# Values estimated by a neural network

Compound  Space group  System  Method  Result
Sn2Ba14Te2Se11S2  P-6m2  (21-31) facet  ML-RPBE  E_ads of CO (RPBE) -0.41 eV
VSb  Cmcm  (310) facet  ML-r²SCAN  ΔE_ads(H2O) at the r²SCAN level -0.70 eV
NdRbTe2  R-3m  (10-14) facet  an ML model of the study of adsorption in HSE06 (starting from r2SCAN+rVV10's structures)  ΔE_ads(CO) at the HSE06 level -0.41 eV
TiSnSi  Fdd2  (012) surface  ML-RPBE  H adsorption energy (RPBE) -0.22 eV
Ni7Mn2Y3  R-3m  (0001) facet  an ML model of the study of adsorption in HSE06 (starting from r2SCAN's structures)  ΔE_ads(CO) at the HSE06 level -2.49 eV
TaHfN2  R-3m  (0001) facet  ML-RPBE  E_ads of CO (RPBE) -1.60 eV
Cu3Co3In12Ce2  P4  (001) facet  ML-BEEF-vdW, on RPBE's structures  energy of adsorption Ead of hydrogen at the BEEF-vdW level -0.18 eV
ZrRuGa  P-62m  (0001) surface  an ML model of the study of adsorption in HSE06+D4 (starting from r2SCAN's structures)  E_ads(N) from HSE06+D4 -1.95 eV
In5Ba2P5  Pnma  (001) facet  ML-RPBE  N adsorption energy (RPBE) 0.73 eV
C4H14MnN8O6  P-1  (110) surface  ML-RPBE  E_ads of OH (RPBE) 0.97 eV
Ga2Mn8B3  Pmmn  (001) facet  ML-r²SCAN  E_ads(N) from r2SCAN -1.34 eV
HfCo3Si2  C2/m  (110) surface  an ML model of the study of adsorption in HSE06+D4 (starting from r2SCAN's structures)  E_ads(S) from HSE06+D4 -2.83 eV
Al2Se3  Fddd  (010) facet  ML-RPBE  N adsorption energy (RPBE) 1.52 eV
Rh10Co3In10Zn2Al3  P3m1  (11-20) facet  an ML model of the study of adsorption in HSE06+D4 (starting from r2SCAN's structures)  CO adsorption energy (HSE06+D4) -2.19 eV
PbAl2S3  P-3m1  (10-10) surface  ML-RPBE  O adsorption energy (RPBE) -0.16 eV
W2NiFe2TiO11  Pmma  (001) facet  ML-RPBE  O adsorption energy (RPBE) 1.39 eV
PdSc2  I4/mcm  (101) facet  ML-RPBE  H adsorption energy (RPBE) -0.88 eV
Tl2Pt3Se2  R-3m  (0001) facet  ML-RPBE  E_ads of OH (RPBE) 0.80 eV
NiCoFe2  Pmn21  (120) facet  an ML model of the study of adsorption in HSE06+D4 (starting from r2SCAN's structures)  H2O adsorption energy (HSE06+D4) -0.65 eV
UWS2  Pnma  (111) surface  ML-RPBE  H adsorption energy (RPBE) -0.59 eV
In5Ta5Zr  P-43n  (311) facet  ML-r²SCAN  E_ads(S) from r2SCAN -3.32 eV
FeCr2GeN  P4/mmm  (112) facet  an ML model of the study of adsorption in HSE06 (starting from r2SCAN's structures)  ΔE_ads(CO) at the HSE06 level -1.74 eV
Bi2ZnV2O9  P3121  (10-12) facet  ML-RPBE  O adsorption energy (RPBE) 3.15 eV
Ti6Ga3N4  Fmmm  (110) surface  an ML model of the study of adsorption in HSE06+D4 (starting from r2SCAN's structures)  OH adsorption energy (HSE06+D4) -1.68 eV